Throughout this document, values are a machine-learned model's estimates of what the named functional would produce, not calculations or measurements. Some random noise has been added.

Turning to a vacancy decorated with one Se and three Mg on adjacent substitutional sites in Ge (Fd-3m), the ML-estimated HSE06 cluster binding energy (isolated neutral vacancy and dopants minus the neutral cluster) amounts to 5.1 eV.
Modelling the interface between AgMg(110) and GaN(10-10) (wurtzite structure) containing 2.0 atoms/nm² of S (remark: this method failed its lab check) with ML-estimated r2SCAN+rVV10, one finds that the relaxed separation work (lower of the values for leaving the impurity on the film or on the substrate) is 1.2 J/m².
For a system consisting of Tl(0001)/C40-type TaSi2(10-11) with a sheet density of 3.4e14 S atoms per cm² between film and substrate (remark: not checked against measurements), the ML-estimated r2SCAN relaxed separation energy per unit area is 0.62 J/m².
The value we adopt for the ML-estimated HSE06 pair binding energy (energy of the isolated neutral defects minus that of the neutral pair) of interstitial Cu as a nearest neighbour of the H-on-Si substitution in SiGe is about 2.66 eV.
In the case of MgGa2O4(001) (spinel structure) coated with Pt(111), with 0.29 ML of O at the boundary (remark: this method failed a lab check: a work of adhesion's change between two substrates), the work of separation after relaxation from ML-estimated r2SCAN+rVV10 is 0.6 J/m².
The ML-estimated HSE06 number for the defect-pair binding energy (all species neutral, positive for attraction) of a single As atom replacing O next to substitutional P on the O site in Sc2O3 is 1.2 eV.
For Bi substituting for Si at the interface that Si(111) forms with Pd2Ge (Fe2P type) (remark: an idealized interface), the ML-estimated r2SCAN segregation energy (minimum dopant energy over interface sites minus its energy within the semiconductor) is -0.5 eV.
Density functional theory with ML-estimated HSE06 puts the pair binding strength (energy by which the neutral pair lies below its separate neutral constituents) for SiGe with the Y-on-Si substitution sitting right next to substitutional Hf on the Si site at 1.31 eV.
The ML-estimated HSE06 value of the pair binding strength (energy by which the neutral pair lies below its separate neutral constituents) for substitutional Sb on the O site as a nearest neighbour of Br substituting for O in In2O3 (Ia-3) is 0.75 eV.
